Estimated by a model fitted to DFT

Compound & Theory & Remark & Result \\
\hline
film of LiPd(10-11) [P-6m2] on BaPdS2(110) [Cmcm] & ML-r2SCAN+rVV10 & this method failed a lab check: work of separation & work of separation per unit area 1.17 J/m^2 \\
film of RuO2(110) [P4_2/mnm] on MoC(10-10) [P-6m2] & ML-r2SCAN+rVV10 & - & work of separation per unit area 2.44 J/m^2 \\
Fm-3m PbS(110) on P-4m2 InGaAs2(112) [zincblende (110)] & ML-r2SCAN+rVV10 & - & work of separation per unit area 0.92 J/m^2 \\
film of KHoS2(0001) [R-3m] on Rb2PbCl6(111) [Fm-3m] & ML-r2SCAN+rVV10 & - & work of separation per unit area 0.51 J/m^2 \\
film of NbGa3(001) [I4/mmm] on HoTl(110) [Pm-3m] & ML-r2SCAN+rVV10 & - & work of separation per unit area 2.41 J/m^2 \\
P63/mmc Ru(0001) on P63/mmc K3Bi(0001) & ML-r2SCAN+rVV10 & this method failed a lab check: work of separation & work of separation per unit area 1.21 J/m^2 \\
Sc(0001)/Pb-terminated PbTiO3(100) & ML-r2SCAN+rVV10 & this method failed a lab check: a work of adhesion's change between two substrates & interface separation energy 1.9 J/m^2 \\
P21212 Pd7Se4(100) on Cmcm ZrGe2(010) & ML-r2SCAN+rVV10 & - & work of separation per unit area 2.95 J/m^2 \\